Estimates, from a fitted model

Sample: Fe0.98Mg0.02CO3. Known ML-estimated elastic constant C33: 146 gigapascals.